Provenance: each value below was estimated by a machine-learned model emulating the named method, and none was calculated or measured. Some random noise has been added.

For reference, the estimated HSE binding energy E_b for neutral pair from neutral constituents (energy released on pairing) for substitutional Si on the B site adjacent to a Nb interstitial in zinc-blende BN is 0.6 eV.
Estimated HSE | the vanadium interstitial complexed with a Se-on-O substitution in rutile TiO<sub>2</sub> (P4<sub>2</sub>/mnm) | binding energy (positive if they attract) (between neutral defects) | 0.6 eV
This section concerns a complex of a Se-on-O substitution and an interstitial N atom in corundum (Al2O3), whose binding energy (positive if they attract) (between neutral defects) in estimated HSE is 0.4 eV.
Method: estimated HSE; property: binding energy (> 0 is attractive) for neutral pair from neutral constituents; structure: the Ni-N pair (Ni_La–N_O) in A-La2O3; value: 0.7 eV.
For interstitial vanadium adjacent to interstitial silver in beta-trisilicon tetranitride, the binding energy Eb (energy released on pairing) for neutral pair from neutral constituents at the estimated HSE level of theory is 1.0 eV.
In this work, the pair binding energy (neutral pair from neutral constituents, energy cost of separating the pair) for Be on Al's site next to N on O's site in theta-Al2O3 (C2/m) at the estimated HSE level is 1.0 eV.
